Machine-learning estimates, not calculations

estimated HSE06 run on α-Al2O3, nearest-neighbor pair of zinc replacing an aluminum atom and a Re_Al substitution (remark: shallow levels aren't counted) finished: transition level above valence band (+2/+1) = 1.66 eV
estimated HSE06 run on quartz-type GeO2, In-on-Ge substitution adjacent to substitutional N on the O site (remark: shallow levels aren't counted) finished: energy of the +1/0 transition above the valence band top = 2.24 eV